Machine-learning estimates, not calculations

Task: estimate the ML-HSE06 result for a tin atom occupying a germanium site beside phosphorus replacing an oxygen atom in rutile GeO2.
Answer: binding energy (positive if they attract) (P_O(+3) + Sn_Ge(0) → P_O–Sn_Ge(+3)) 0.4 eV

Q: What does surrogate HSE06 give for B occupying one La site next to substitutional S on the O site in hexagonal La2O3 (P-3m1)?
A: The energy lowering upon pairing, B_La(-2) + S_O(0) → B_La–S_O(-2) is 1.49 eV.

Q: What does ML-predicted HSE06 give for an extra, interstitial Cu atom next to an extra, interstitial Li atom in CaF2 (Fm-3m)?
A: The pair binding energy (Cu_i(+2) + Li_i(+1) → Cu_i–Li_i(+3)) is -0.69 eV.

Task: estimate the surrogate HSE06 result for a hydrogen interstitial beside a strontium atom occupying a gallium site in zinc-blende GaAs.
Answer: binding energy (positive if they attract) (Sr_Ga(-1) + H_i(+1) → Sr_Ga–H_i(0)) 0.89 eV

Task: estimate the surrogate HSE06 result for C in place of one O atom next to a Si_O substitution in alpha-quartz SiO2 (P3221).
Answer: binding energy (positive if they attract) (C_O(-1) + Si_O(0) → C_O–Si_O(-1)) 3.63 eV

Task: estimate the ML-predicted HSE06 result for a complex of Be on the In site and Y on the Zn site in InGaZnO4 (P2/m) (an ordered alloy).
Answer: charge-conserving binding energy for Be_In(-1) + Y_Zn(+1) → Be_In–Y_Zn(0) 0.66 eV

Q: What does surrogate HSE06 give for As on Te's site next to interstitial O in zinc-blende CdTe?
A: The association energy for As_Te(0) + O_i(0) → As_Te–O_i(0) is 0.56 eV.

Q: What does ML-estimated HSE06 give for one Ba atom in place of a host Sn atom and F substituting for O side by side in rutile SnO2 (P42/mnm)?
A: The binding energy (attraction positive) for Ba_Sn(+1) + F_O(+1) → Ba_Sn–F_O(+2) is 0.66 eV.